# Estimates from a network trained on simulations for possibly hypothetical materials (not first-principles results)

| crystal | space group | method | largest phonon frequency in the Brillouin zone [cm-1] |
|---|---|---|---|
| trigonal AlF6InZn | P312 | ML-r2SCAN | 616 |